Properties predicted by machine learning (not calculations)

[ML-r²SCAN] NbCuZnGe in P-1: interband imaginary permittivity ε″ at 3 eV = 17.1
[ML-r²SCAN] Er2Hf5Mg10ScO18 in P-43m: interband imaginary permittivity ε″ at 3 eV = 1.32
[ML-r²SCAN] Sr9In7Sn14Ru6 in Pmn21: interband imaginary permittivity ε″ at 3 eV = 13.5
[ML-r²SCAN] Cu3O2 in I4/mmm: interband imaginary permittivity ε″ at 3 eV = 4.38
[ML-r²SCAN] Be18Zn4Cu8Ag2Pt3 in Pm: interband imaginary permittivity ε″ at 3 eV = 12.5
[ML-r2SCAN+rVV10] GeTe2 (germanium ditelluride) in P-3m1: interband imaginary permittivity ε″ at 3 eV = 10.0
[ML-r²SCAN] Ba8Rh2Au3 in Cmmm: interband imaginary permittivity ε″ at 3 eV = 6.84
[ML-r²SCAN] Sc2MgZrN in P4/mmm: interband imaginary permittivity ε″ at 3 eV = 11.4
[ML-r²SCAN] TiRh3Ca2 in Cmmm: interband imaginary permittivity ε″ at 3 eV = 12.7
[ML-r²SCAN] Ba5In3Co2Sb in P-6m2: interband imaginary permittivity ε″ at 3 eV = 10.2
[ML-r²SCAN] LaBa12Hg6 in Im-3: interband imaginary permittivity ε″ at 3 eV = 3.86
[ML-r²SCAN] Hf4NS5 in Fm-3m: interband imaginary permittivity ε″ at 3 eV = 7.28